Rough figures, taken from calculations and perturbed at random

crystal & space group & case & theory & remark & result \\
\hline
monoclinic HfO2 & P21/c & complex of Sn on the Hf sublattice and a single Ba atom replacing Hf at nearest-neighbour separation & approximate HSE06 & some electrons of Ba_Hf–Sn_Hf(-4) may be the host's own; the host may rearrange around Ba_Hf–Sn_Hf(-4) & energy of the -2/-4 transition below the conduction band bottom 0.9 eV \\
monoclinic ZrO2 & - & Al in place of one Zr atom paired with a Ga_Zr substitution & approximate HSE06 & the host may rearrange around Al_Zr–Ga_Zr(+2); the host may rearrange around Al_Zr–Ga_Zr(+1) & transition level below conduction band (+2/+1) 5 eV \\
hexagonal BN & - & B on the N sublattice paired with an empty N lattice site at nearest-neighbour distance & approximate HSE06 & B_N–v_N(-1) has rearranged away from the named sites; B_N–v_N(-2) has rearranged away from the named sites & transition level below conduction band (-1/-2) 0.29 eV \\
SiGe, ordered as zinc blende (the real alloy is random) & - & vacant Si site beside a Sb_Si substitution & approximate HSE06 & Sb_Si–v_Si(0) can rearrange into a lower defect; Sb_Si–v_Si(-1) can rearrange into a lower defect; Sb_Si–v_Si can rearrange into a lower defect & 0/-1 thermodynamic level below the CBM 0.39 eV \\
monoclinic Ga2O3 & - & Mg on Ga's site next to interstitial H & approximate HSE06 & - & E_C − ε(+1/0) 3.28 eV \\
zircon (ZrSiO4) & - & P-on-Si substitution adjacent to P at a site normally held by Si & approximate HSE06 & - & transition level below conduction band (0/-2) 0.38 eV \\
HfZrO4 & Pc & carbon at an oxygen site next to tungsten substituting for hafnium, an ordered alloy & approximate HSE06 & some electrons of C_O–W_Hf(-4) may be the host's own; some electrons of C_O–W_Hf(-5) may be the host's own & E_C − ε(-4/-5) 0.19 eV \\
β-Si3N4 & P63/m & Ge_Si substitutional defect adjacent to a single Si vacancy & approximate HSE06 & Ge_Si–v_Si can rearrange into a lower defect & transition level below conduction band (-1/-2) 3.86 eV \\
InGaZnO4 & P2/m & Al on the Zn site paired with a Li_Zn substitution, an ordered alloy & approximate HSE06 & - & +1/0 thermodynamic level below the CBM 2.82 eV \\
hexagonal La2O3 & - & N on O's site next to a vacancy of O & approximate HSE06 & the host may rearrange around N_O–v_O(+8); N_O–v_O(+8) may not be converged; N_O–v_O(+7) has rearranged away from the named sites; N_O–v_O(+7) may not be converged; a level of N_O–v_O may be missing & charge transition level (+8/+7) below the conduction band minimum 5 eV \\
sinoite (Si2N2O) & - & F at a site normally held by O immediately neighbouring an empty N lattice site & approximate HSE06 & F_O–v_N can rearrange into a lower defect & distance of the -1/-2 level below the conduction band 1.58 eV \\
Si-I & - & Ge on the Si site paired with Pt in place of one Si atom & approximate HSE06 & - & E_C − ε(+2/+1) 1.68 eV \\